Estimates for ideal, clean interfaces

I4$_1$/amd Mo$_2$N(001) on F$\bar{4}$3m BeTe(110) by surrogate r2SCAN+rVV10 (remark: this method failed a lab check: work of separation) => interfacial work of separation 1.24 J/m^2
Fm$\bar{3}$m Ir$_2$P(111) on C2/m CoGe(001) by surrogate r2SCAN+rVV10 => interfacial work of separation 3.86 J/m^2
Pnma PdSi(101) on P4/nmm CaHBr(001) by surrogate r2SCAN+rVV10 (remark: this method failed a lab check: work of separation) => interfacial work of separation 0.32 J/m^2
P6/mmm ZrB$_2$(10$\bar{1}$1) on P$\bar{6}$m2 WC(10$\bar{1}$1) by surrogate r2SCAN+rVV10 => interfacial work of separation 3.86 J/m^2